| compound | symmetry | case | functional | remark | result |
|---|---|---|---|---|---|
| SrMg2TeO6(31-2) slab | C2/m | from the bulk band edges | ML-r2SCAN | - | ionization potential 6.79 eV |
| CuMg4O5(100) slab | Pnnm | - | an ML model of the study of adsorption in HSE06 (starting from r²SCAN's structures) | - | adsorption energy of H2O by HSE06 -0.58 eV |
| Al0.91Ge0.09O1.545 glass | - | - | ML-r²SCAN+rVV10 | a learned potential made the glass | density 3.40 g/cm³ |
| Bi2(SeO3)2(SeO4) | C2/c | N-for-O substitution | ML-r²SCAN with HSE06 band edges | further charges may be stable | transition level above valence band (+1/0) 1.36 eV |
| CoPd5 | Cmmm | - | ML-r2SCAN | - | shear modulus 63 GPa |
| Tb3BiO3 | C2/m | Bi and Tb on each other's sites, charge: 0 | ML-r2SCAN | - | energy to exchange two nearby atoms 6.03 eV |
| Fm-3m LiBr(100) on F-43m Li2AgSb(110) | - | - | ML-r²SCAN+rVV10 with HSE06 band edges | - | valence offset (film less substrate) -4.42 eV |
| Ca5Nb4GaCoAg3 | Amm2 | - | ML-r2SCAN | - | predicted band gap 0.00 eV |
| Y4Pd3Te8 | P-4m2 | - | ML-r²SCAN+rVV10 | - | plasma frequency 4.06 eV |
| BiAsPd4S9 | I-4 | - | ML-r2SCAN | without LO-TO splitting | highest zone-center phonon 402 cm-1 |
| InSb0.9375P0.0625/Al0.125In0.875Sb heterojunction, strained to CdTe (001) | - | - | ML-HSE06 + SOC | this method failed a lab check | electron barrier from the first layer into the second 0.20 eV |
| YMg2GaCoPt | Pmc21 | - | ML-r2SCAN | - | plasma frequency 2.74 eV |
| Si0.75Ge0.25/Si0.125Ge0.875 on Ge(001) | - | - | ML-HSE06 + SOC | this method failed a lab check | hole barrier from the first layer into the second -0.33 eV |
| ScNiGa2/Ge(110) stack | - | - | ML-r²SCAN with HSE06 band edges | this method failed a lab check | electron barrier 0.39 eV |
| LiGaV4O8 | I-4 | at 300 K | ML-r²SCAN+U | - | isotopically pure lattice thermal conductivity 23.5 W/(m K) |
| C24H24SiN6O8S2 | P-1 | - | ML-r²SCAN+rVV10 | - | electron effective mass 10.6 m_e |